Estimates, from a fitted model

Columns: ML-estimated heat conductivity [W m⁻¹ K⁻¹]; ML-estimated formation energy [eV/atom]; ML-estimated bulk modulus [gigapascals]; ML-estimated melting point [K]
KEu<sub>3</sub>SiW<sub>2</sub>O<sub>12</sub>: 2.28 -2.98 98 1637
strontium gallium phosphide SrGaP: 3.03 -0.84 52 1402
Sr3CaV2O9: 2.34 -3.09 80 1831
copper chromium tin sulfide CuCr<sub>1.73</sub>Sn<sub>0.27</sub>S<sub>4</sub>: 1.89 -0.77 92 1413
InSbS3: 0.95 -0.50 35.3 981
mercury cadmium telluride Hg<sub>0.62</sub>Cd<sub>0.38</sub>Te: 0.95 -0.29 40.9 1004
bismuth gallium oxide Bi<sub>0.5</sub>Ga<sub>1.5</sub>O<sub>3</sub>: 2.99 -1.93 108 1530
intermetallic AlVZn<sub>2</sub>: 45.0 -0.17 119 1393
chromium diarsenide: 6.4 -0.22 121 1324
Rb<sub>9</sub>Y<sub>3</sub>Si<sub>12</sub>O<sub>32</sub>F<sub>2</sub>: 1.45 -3.15 62 1506
CaTiS3 (P63/mmc): 0.95 -1.78 69 1403
NbSe<sub>1.81</sub>S<sub>0.19</sub>: 3.31 -0.99 52 1518
Cd<sub>3</sub>P<sub>0.5</sub>As<sub>0.5</sub>Cl<sub>3</sub>: 0.86 -0.95 37.7 909
SiAg<sub>2</sub>S<sub>3</sub>: 0.274 -0.49 54 1025
RbZn<sub>4</sub>CdGeAs<sub>5</sub>: 1.19 -0.32 48.3 1191
K<sub>6</sub>Cd<sub>3</sub>Sn<sub>3</sub>As<sub>2</sub>P<sub>6</sub>: 1.16 -0.45 30.8 981